Surrogate-model predictions

According to estimated r2SCAN+rVV10, Ce(111) on a KMgF3(110) substrate (remark: this method failed a lab check: a work of adhesion's change between two substrates) has a W_sep of 0.83 J/m^2. At the estimated r2SCAN+rVV10 level, MgAl2O4(110) (Fd-3m) with a Hf5Ge3(10-10) (P6_3/mcm) overlayer (remark: this method failed a lab check: work of separation) shows a W_sep of 2.17 J/m^2. According to estimated r2SCAN+rVV10, MoTe2(0001) (P6_3/mmc) with a Hf(10-11) (P6_3/mmc) overlayer (remark: this method failed a lab check: work of separation) has a W_sep of 1.56 J/m^2. At the estimated r2SCAN+rVV10 level, CoPt(100) (P4/mmm) with a ZrNi3(10-10) (P6_3/mmc) overlayer shows a W_sep of 4.26 J/m^2. At the estimated r2SCAN+rVV10 level, Ag2BaSnS4(001) (I222) with a MgCu2(100) (Fd-3m) overlayer (remark: this method failed a lab check: work of separation) shows a W_sep of 1.71 J/m^2. At the estimated r2SCAN+rVV10 level, Cmcm SrSn(001) on P-3m1 Zr5Te6(10-11) shows a W_sep of 0.75 J/m^2. At the estimated r2SCAN+rVV10 level, YCu5(11-21) (P6/mmm) with a TbHg(111) (Pm-3m) overlayer shows a W_sep of 2.6 J/m^2. According to estimated r2SCAN+rVV10, Cmce FeSi2(010) on C2/c Y2SiO5(11-1) has a W_sep of 1.26 J/m^2. At the estimated r2SCAN+rVV10 level, TaB(111) (Cmcm) with a W(100) (Im-3m) overlayer shows a W_sep of 5.7 J/m^2. At the estimated r2SCAN+rVV10 level, I4/mmm In(001) on P42/mnm MgF2(100) (remark: this method failed a lab check: work of separation) shows a W_sep of 0.23 J/m^2. At the estimated r2SCAN+rVV10 level, HgI2(001) (P4_2/nmc) with a Cu15Si4(100) (I-43d) overlayer (remark: this method failed a lab check: work of separation) shows a W_sep of 0.8 J/m^2. According to estimated r2SCAN+rVV10, P63/mcm Y5Si3(0001) on R-3m B(10-11) (remark: this method failed a lab check: work of separation) has a W_sep of 3.26 J/m^2.